Values estimated by a neural network for possibly hypothetical materials (not simulated directly):

crystal & space group & case & method & remark & result \\
\hline
Ba2Ga6O11 & Pnnm, no. 58 & C substitutional on O (C_O), at the chemical potential limit most favorable to the defect & ML-r²SCAN with HSE06 band edges & further charges may be stable & ΔH_f (E_F = E_VBM + E_g/2) 3.90 eV \\
Al14O16(SeO4)5 & C2 & interstitial O & ML-DD-RSH-CAM & further charges may be stable & transition level ε(0/1+) measured from the VBM 2.99 eV \\
YPtCuAu & F-43m, no. 216 & - & ML-HSE06 & - & predicted bandgap 0.00 eV \\
Dy3GaC3 & P3m1, no. 156 & - & ML-r²SCAN+D4 & - & bulk modulus B 98 GPa \\
HgIn2Te4 & I-4, no. 82 & - & ML-G0W0 with spin-orbit coupling & - & predicted bandgap 1.20 eV \\
W2Ru3Zn & P-3m1 & (11-23) surface & ML-r2SCAN & - & WF 4.50 eV \\
rhombohedral LaCuO3 (01-12) on top of cubic CaS (100) & - & - & ML-r²SCAN+rVV10 with HSE06 band edges & this method failed a lab check & n-type Schottky barrier 2.43 eV \\
Sr2Zn2TeSe3 & C2, no. 5 & - & ML-HSEsol & - & high-frequency dielectric constant ε_∞ 5.60 \\
Mg8Hg4Zn3BeS16 & P1, no. 1 & temperature: 300 & ML-r2SCAN & - & r2SCAN-BTE orientationally averaged lattice thermal conductivity at 300 K in the isotopically pure limit 2.35 W/m·K \\
Mg4SiN4 & P21/m & - & ML-r²SCAN and HSE06 & - & total (electronic + ionic) dielectric constant 12.2 \\
Cs2TiTe3O12 & R-3m, no. 166 & - & ML-r2SCAN & - & electronic part of the relative permittivity at the r²SCAN level 4.05 \\
Al0.375Ga0.625As0.4375P0.5625/In0.875Al0.125As0.1875P0.8125 on InP(001) & - & - & ML-HSE06+SOC & this method failed a lab check & conduction band offset E_c(In0.875Al0.125As0.1875P0.8125) − E_c(Al0.375Ga0.625As0.4375P0.5625) -0.15 eV \\
face-centered cubic Pd & - & dilute Co dopant & ML-r2SCAN & - & solution energy relative to the elemental solute -0.13 eV \\
cubic PaN (110) on top of hexagonal ZnS (0001)A [4H polytype] & - & - & ML-r²SCAN+rVV10 with HSE06 band edges & this method failed a lab check & n-type Schottky barrier 1.15 eV \\
Ca2RhIr3As4 & P-4m2, no. 115 & - & ML-HSE06 & - & predicted bandgap 0.00 eV \\
Hf4Ta2Ga3C3 & C2/c, no. 15 & - & ML-r2SCAN & - & formation energy per atom -0.80 eV per atom \\